ML-r2SCAN predicts that V2Fe3Pd4 in C2/m has a Poisson ratio of 0.312.
ML-r2SCAN predicts that Al$_{3}$MnAg$_{4}$ in I4/mmm has a Poisson ratio of 0.356.
ML-r2SCAN gives LaSc2MgAl4 in R-3m a Poisson ratio of 0.252.
ML-r2SCAN gives SnAu$_{2}$La in P4/mmm a Poisson ratio of 0.382.
ML-r2SCAN predicts that BiYNa$_{2}$F$_{8}$ in R32 has a Poisson ratio of 0.324.
ML-r2SCAN+rVV10 predicts that GePSe in C2/m has a Poisson ratio of 0.237.
ML-r2SCAN predicts that Ba7Hf(BO3)6 in I4/mmm has a Poisson ratio of 0.300.
ML-r2SCAN+U gives CaGa$_{2}$Se$_{4}$O$_{12}$ in P1 a Poisson ratio of 0.279.